- InAs(001) covered by TiAl2: ML-r2SCAN interfacial energy per unit area (γ_int) 0.82 J/m^2
- amorphous 60.1SiO2·21Y2O3·18.9Sc2O3: an ML model of a learned potential specific mass 3.65 g/cc
- a-Lu0.6La0.4O1.1Mg0.47/GaN heterojunction: ML-r²SCAN with hybrid band edges (remark: a learned potential made the glass; this method failed a lab check) conduction band offset (insulator relative to the semiconductor) 0.93 eV
- C10H17NO3 [P21]: ML-r²SCAN and r²SCAN+rVV10 static ε_r 3.62
- Ca2GeSiN4 [I-4, no. 82], phosphorus-for-silicon substitution (P_Si): ML-HSE06 (remark: further charges may be stable) (-1/0) charge transition level above the VBM 4.13 eV
- Ga2AlSb3 [I-4m2, no. 119], magnesium-for-gallium substitution (Mg_Ga), growth conditions most conducive to defect formation: ML-r²SCAN+rVV10 with HSE06 band edges (remark: further charges may be stable) E_form (E_F at midgap) 0.26 eV
- K0.5Na0.5NbO3/KTa0.5Sb0.5O3 on PbTiO3(001): an ML model of a dielectric-dependent hybrid+SOC (remark: this method failed a lab check) CBO (second layer − the first layer) 1.68 eV
- Ca2BiSbO6 [I4/m, no. 87], neutral antimony monovacancy (V_Sb), in the antimony-rich limit: ML-r2SCAN defect formation enthalpy ΔH_f 8.42 eV